Estimates for ideal, clean interfaces

Ni3Se2(01-12) on top of MgRh2O4(110) was studied in ML-predicted r2SCAN+rVV10 (remark: this method failed a lab check: work of separation), where its work of separation per unit area equals 1.94 J/m^2.